| Crystal | Symmetry | Functional | Result |
|---|---|---|---|
| Rh3Ti3Al2 | Ia-3d | ML-r²SCAN, quasi-harmonic to first order | r2SCAN-calculated average linear thermal expansivity at T = 300 K 8.5 ppm/K |
| Ti2NbN3 | No. 71 | ML-r²SCAN, quasi-harmonic to first order | r2SCAN-calculated average linear thermal expansivity at T = 300 K 7.7 ppm/K |
| Ca4LaMnGe3O14 | R-3 | ML-r²SCAN, quasi-harmonic to first order | r2SCAN-calculated average linear thermal expansivity at T = 300 K 9.6 ppm/K |
| Li2Al2Fe2CoPt | No. 8 | ML-r²SCAN, quasi-harmonic to first order | r2SCAN-calculated average linear thermal expansivity at T = 300 K 14.0 ppm/K |
| NbTiN | No. 109 | ML-r²SCAN, quasi-harmonic to first order | r2SCAN-calculated average linear thermal expansivity at T = 300 K 4.9 ppm/K |
| TiPd3In2 | No. 123 | ML-r²SCAN, quasi-harmonic to first order | r2SCAN-calculated average linear thermal expansivity at T = 300 K 14.7 ppm/K |
| Nb3VInC2S | No. 187 | ML-r²SCAN, quasi-harmonic to first order | r2SCAN-calculated average linear thermal expansivity at T = 300 K 7.7 ppm/K |
| La5Ga6Ag5Sn9 | No. 150 | ML-r²SCAN+rVV10, quasi-harmonic to first order | r2SCAN-calculated average linear thermal expansivity at T = 300 K 14.3 ppm/K |
| Zr2GeSi3 | No. 59 | ML-r2SCAN | mean linear CTE at 300 K 9.2 ppm/K |
| ThNpTe2 | No. 194 | ML-r²SCAN, quasi-harmonic to first order | r2SCAN-calculated average linear thermal expansivity at T = 300 K 10.6 ppm/K |
| V3SiC | No. 63 | ML-r2SCAN | mean linear CTE at 300 K 6.8 ppm/K |
| ZrPbO4 | P-1 | ML-r²SCAN, quasi-harmonic to first order | r2SCAN-calculated average linear thermal expansivity at T = 300 K 6.0 ppm/K |
| Hf3Al2O | No. 213 | ML-r²SCAN, quasi-harmonic to first order | r2SCAN-calculated average linear thermal expansivity at T = 300 K 8.2 ppm/K |
| AgTi2(PSe4)3 | No. 167 | ML-r2SCAN | mean linear CTE at 300 K 15.8 ppm/K |
| SrMgAlSiSb | P-3m1 | ML-r2SCAN | mean linear CTE at 300 K 12.3 ppm/K |
| Fe5GeB | No. 115 | ML-r2SCAN | mean linear CTE at 300 K 12.0 ppm/K |
| MnFe2CuN | P4/mmm | ML-r2SCAN | mean linear CTE at 300 K 10.7 ppm/K |
| LaRhMg | No. 189 | ML-r²SCAN, quasi-harmonic to first order | r2SCAN-calculated average linear thermal expansivity at T = 300 K 12.7 ppm/K |
| Ti2Sn | No. 189 | ML-r²SCAN+rVV10, quasi-harmonic to first order | r2SCAN-calculated average linear thermal expansivity at T = 300 K 9.1 ppm/K |
| MgGaPo2 | No. 194 | ML-r²SCAN+rVV10 | mean linear CTE at 300 K 16.9 ppm/K |
| Hf3ZrO4 | No. 221 | ML-r2SCAN | mean linear CTE at 300 K 8.2 ppm/K |
| Ti2SnSi3 | Pmmn | ML-r2SCAN | mean linear CTE at 300 K 10.9 ppm/K |
| BaZn15S16 | No. 186 | ML-r²SCAN+rVV10 | mean linear CTE at 300 K 7.4 ppm/K |
| TaTe3 | No. 71 | ML-r²SCAN, quasi-harmonic to first order | r2SCAN-calculated average linear thermal expansivity at T = 300 K 14.0 ppm/K |